Estimated by a model fitted to DFT

Task: estimate the ML-predicted r2SCAN+rVV10 result for hexagonal InGaO<sub>3</sub>(0001) covered by orthorhombic SiS<sub>2</sub>(100).
Answer: work of separation 0.19 J/m²

Task: estimate the ML-predicted r2SCAN+rVV10 result for hexagonal Zr(0001) covered by tetragonal Mo<sub>3</sub>B<sub>2</sub>(110).
Answer: work of separation 5.86 J/m²

Task: estimate the ML-predicted r2SCAN+rVV10 result for hexagonal YCuO<sub>2</sub>(10-10) covered by B2 NdCd(110) (remark: this method failed a lab check: work of separation).
Answer: work of separation 1.38 J/m²

Task: estimate the ML-predicted r2SCAN+rVV10 result for La(111) on NaTaO3(120) (orthorhombic perovskite structure) (remark: this method failed a lab check: a work of adhesion's change between two substrates).
Answer: work of separation 1.71 J/m²